In place of calculations or measurements, all entries below give a machine-learned model's estimate of what the named method would yield. Some random noise has been added.

Going by ML-estimated HSE06, the binding energy (separated minus paired, all defects neutral) for the Sc_Zr substitutional defect next to Te on the O sublattice in monoclinic ZrO2 should be 1.90 eV.
Q: What is the ML-estimated r2SCAN interfacial work of separation for the interface between Sn(100) and ε-TaN-type TaN(10-11) containing 10.8 atoms of B per square nanometre (remark: not checked against measurements)? A: 0.9 J/m2.
The binding energy (energy released when two neutral defects form a neutral pair) for the 1NN complex of the Li_i defect with a single Bi atom replacing As in zinc-blende GaAs, according to ML-estimated HSE06, is about 0.3 eV.
If you need the binding energy for BeO (P63mc) containing the Cu_i defect and W at a site normally held by Be as nearest neighbours (remark: all defects neutral), ML-estimated HSE06 gives 0.9 eV.
The table lists the ML-estimated r2SCAN interfacial work of separation (both surfaces relaxed, impurity retained by the one that binds it more strongly) for the TiN(001)-on-OsO2(110) (rutile structure) interface carrying N at 1/2 monolayer coverage (remark: not checked against measurements) as 0.1 J/m2.
Note on a complex of one vacancy and three Zn on adjoining lattice sites in germanium after capturing an extra Fe atom between lattice sites (remark: all defects neutral): interstitial trapping energy with ML-estimated HSE06 is 1.9 eV.
Modelling one F atom in place of a host O atom and substitutional Br on the O site in adjacent positions in the α-Al2O3 lattice with ML-estimated HSE06, one finds that the neutral-pair binding energy is -0.2 eV.
For the defect binding energy (pair and separate parts all uncharged, positive means bound) of the 1NN complex of Mn occupying one In site with an empty O lattice site in InGaZnO4, ML-estimated HSE06 yields about 0.01 eV.
For the first-neighbour pair formed by an interstitial C atom and the C_i defect in monoclinic ZrO2, ML-estimated HSE06 gives the neutral complex binding energy as 1.5 eV.
System: monolayer WS2 with substitutional P on the S site sitting right next to one H atom in place of a host S atom; functional: ML-estimated HSE06; neutral-state binding energy: 1.5 eV.
